Machine-learning estimates for materials that may not exist (not calculations)

Calculations on NaCr2AmO8 (I-4m2) with ML-DFT (r2SCAN) yield a hole mass of 16 m_e. With ML-HSE06 + SOC, we obtain for the In0.875Ga0.125As0.875Sb0.125/Zn0.5Mg0.5Se0.125Te0.875 heterojunction on GaSb(001) (remark: this method failed a lab check) an electron barrier from the first layer into the second of 1.5 eV. Calculations on BaCa14Y (P4/mmm) with ML-DFT (r2SCAN) yield a shear modulus of 8 GPa. Calculations on KHoS2(0001) deposited on trigonal SiO2(10-11), lattice match 3 with ML-r2SCAN+rVV10 with HSE06 band edges (remark: 4f levels left out) yield a valence offset (film less substrate) of 6.2 eV. With ML-DFT (r2SCAN), we obtain for Ir8SiB2 (C2/m) a plasma frequency of 3.5 eV. Calculations on SrPtSiO5 (C2/c) with ML-DFT (r2SCAN) yield an electron effective mass of 0.9 electron masses. With ML-r2SCAN with HSE06 band edges, we obtain for Al on Sb's site in SbF3 (P212121) (in the growth that favours it most) (remark: further charges may be stable) a formation energy with Fermi level in mid gap of 1.7 eV. With ML-r2SCAN with HSE06 band edges, we obtain for the Si_Al defect in SrAl2O4 (P2_1) (in the growth regime where the defect forms most readily) (remark: further charges may be stable) a formation energy with Fermi level in mid gap of -1.0 eV. With ML-r2SCAN+rVV10 on a learned potential's paths, we obtain for Ba migration by the interstitial mechanism in Ba3RaS4 (Fm-3m) (charge: 2, path: the easiest) a migration barrier of 1.0 eV. Calculations on melt-quenched amorphous Si0.62Mg0.25Ta0.08La0.05O1.765 with ML-DFT (r2SCAN) (remark: a learned potential made the glass) yield a formation energy of -3.0 eV/atom. Calculations on Zr3TiV3Ag2O15 (P-4m2) with ML-r2SCAN+U yield a hole mass of 7 m_e. With ML-hybrid DFT (HSE06), we obtain for a (111)-oriented Sb2SiS5 surface (C2/c) (from the bulk band edges) an ionization energy of 6.1 eV. Calculations on Sc4TaTi5N9 (F-43m) with ML-DFT (r2SCAN) yield a bulk modulus of 246 GPa. Calculations on a (110)-oriented MgCa3Te4 surface (P-43m) (from the bulk band edges) with ML-hybrid DFT (HSE06) yield an ionization energy of 6.1 eV. Calculations on VTe2/ML ZrS2 with ML-r2SCAN+rVV10 with HSE06 band edges (remark: this method failed a lab check) yield an electron barrier of 0.3 eV. Calculations on a (210)-oriented Mg2Pt surface (Pnma) with ML-DFT (r2SCAN) yield a work function of 3.9 eV.